Crystal & Functional & Remark & Energy of formation [eV/atom] \\
\hline
amorphous La60B35Si5 oxynitride with 50% N & ML-r²SCAN+rVV10 & a learned potential made the glass & -2.41 \\